Machine-learning estimates for possibly hypothetical materials:

| Compound | Functional | Remark | Work of separation [J/m²] |
|---|---|---|---|
| SmSI(0001) [R-3m]/AlP(110) [F-43m] | ML-r²SCAN+rVV10 | this method failed a lab check | 0.17 |
| Li(110) [Im-3m]/Cu2CdSnTe4(001) [I-42m] | ML-r²SCAN+rVV10 | this method failed a lab check | 1.66 |
| Al(111) [Fm-3m]/YAlO3(001) [Pnma], lattice match 3 | ML-r²SCAN+rVV10 | this method failed a lab check | 1.33 |
| Al(110) [Fm-3m]/Ga2Se3(010) [Cc] | ML-r²SCAN+rVV10 | this method failed a lab check | 0.85 |
| ZnTiO3(0001) [R-3]/Ba2SnO4(001) [I4/mmm] | ML-r²SCAN+rVV10 | this method failed a lab check | 1.37 |
| SnO2(110) [P42/mnm]/RbNdS2(10-14) [R-3m], lattice match 2 | ML-r²SCAN+rVV10 | this method failed a lab check | 0.92 |
| K3P(10-10) [P63/mmc]/BaAgSb(0001) [P63/mmc] | ML-r²SCAN+rVV10 | this method failed a lab check | 0.90 |
| P63/mmc Ti2AlC(0001) on Pbcn W2C(010), fit 3 | ML-r²SCAN+rVV10 | this method failed a lab check | 5.36 |
| SrGa2Te4(110) [Cccm]/SnO2(110) [P42/mnm] | ML-r²SCAN+rVV10 | this method failed a lab check | 0.82 |
| ScPt3(110) [Pm-3m]/BaF2(111) [Fm-3m] | ML-r²SCAN+rVV10 | this method failed a lab check | 1.06 |
| PbSe(111) [Fm-3m]/LaSF(001) [P4/nmm] | ML-r²SCAN+rVV10 | this method failed a lab check | 0.28 |
| MoS2(0001) [P63/mmc]/BaMoO4(001) [I41/a] | ML-r²SCAN+rVV10 | this method failed a lab check | 0.34 |
| Cmcm Hf3AlN(001) on I-42d CuInS2(110) | ML-r²SCAN+rVV10 | this method failed a lab check | 2.42 |
| P4/mbm Nb3Si2(100) on P63/m Nb3Se4(10-10) | ML-r²SCAN+rVV10 | this method failed a lab check | 2.24 |
| P-62m TaN(10-10) on Pnma BiCuS2(001) | ML-r²SCAN+rVV10 | this method failed a lab check | 2.47 |
| In(110) [I4/mmm]/IrF3(01-12) [R-3c] | ML-r²SCAN+rVV10 | this method failed a lab check | 1.74 |